# ML estimates for known or invented materials (not first-principles results)

Cu2GeS3 (space group Cc), interstitial Cu, in the growth that favours it most | ML-r²SCAN with HSE06 band edges (remark: further charges may be stable) | ΔEf(q = 0) with the Fermi energy at the VBM 2.0 eV
FeCo(110) [Pm-3m] deposited on HfO2(100) [P42/nmc], fit 2 | ML-r²SCAN+rVV10 | interfacial dipole shift 1.9 eV
Al3Ni4Mn (space group R-3m) | ML-DFT-PBEsol | N(EF) 0.51 per eV per atom
FeScAs3H3O9 (space group C2/c) | ML-DFT-r2SCAN | ZPE 105 meV per atom
NiNdCaAs2 (space group P1) | ML-r²SCAN+rVV10 (remark: 4f moments left out) | magnetization M 0.00 Bohr magnetons per atom
Pm-3m BaSnO3(100) on P21/m HfSe3(001) | ML-r²SCAN+rVV10 | interfacial dipole shift 0.4 eV
BaAgGe (space group P4/nmm) | ML-DFT-r2SCAN | cohesive energy per atom with spin-orbit coupling (SOC) 3.3 eV per atom
Hf3MoZn2 (space group Cmmm) | ML-DFT-r2SCAN | largest principal value of ωp 3.4 eV